Estimates, from a fitted model

Columns: ML-estimated melting temperature [kelvin]; ML-estimated elastic modulus E [GPa]; ML-estimated polycrystalline bulk modulus [GPa]; ML-estimated highest Raman-active frequency [meV]; ML-estimated formation enthalpy [eV/atom]
RhTl₃ (space group Fm3̄m) 832, 52, 59, 20.2, -0.08
La₀.₆Tb₀.₄Cl₃ 1017, 41.2, 38, 31.3, -2.74
Cs₀.₈Rb₁.₂ 324, 2.06, 2.3, 16.4, -0.05
BiI₀.₁Br₀.₉ 606, 19.0, 19, 18.4, -0.48
TlTmS₂ 1595, 70, 50, 32.5, -1.65
AuPb 723, 52, 65, 15.9, -0.11
In₉Ir₄Er₁₁ (space group Cmmm) 1587, 109, 90, 24.6, -0.74
Pt₀.₃Cu₀.₇O 1376, 102, 120, 75.6, -0.73
AlTlTe₂ 1146, 36.2, 23, 42.4, -0.52
Cu2SiO4 1477, 143, 100, 118, -1.79
IrCs₂Br₆ 783, 14.7, 12, 28.3, -1.19
LuAl₄H₉C₆ 925, 74, 42, 330, -0.26
Zr5Au3 1764, 135, 130, 27.7, -0.47
Ir₂Cs 1234, 64, 73, 29.6, 0.20
Tc2PBr3O8 577, 23.4, 16, 150, -1.35
Sn₄Ca₃ 1159, 54, 42, 25.1, -0.60
CdRb₂Br₄ 776, 16.6, 14, 21.5, -1.67
ErGd 1560, 62, 41, 14.4, -0.09
SeI₄ 382, 13.9, 10, 27.3, 0.03
Ba2Be(BS3)2 1238, 48.7, 35, 123, -1.42
GdS₀.₈₆As₀.₁₅O₀.₀₁₅ (space group Fm3̄m) 2437, 114, 90, 36.6, -2.21
InCo 1304, 137, 120, 27.9, -0.03
Bi₃Al₂Br₁₅ 506, 15.6, 12, 43.9, -0.96
GaCsO₂ 1634, 78, 69, 91.0, -2.12
GePdPt 1309, 128, 180, 32.3, -0.50
LaFe0.39Mn0.61O3 1963, 166, 140, 79.4, -2.92
ZnPd₅S 1351, 143, 150, 34.9, -0.36
In₃SrNaAs₄ 1182, 58, 43, 30.2, -0.57
SnZn₂ (space group Fm3̄m) 605, 60, 57, 18.7, -0.01
Gd₃TeI₁₃ 767, 18.1, 14, 23.4, -1.08
NF₅ 108, 9.9, 5.7, 194, -0.68
arsenic trifluoride 299, 16.8, 9, 85.1, -2.19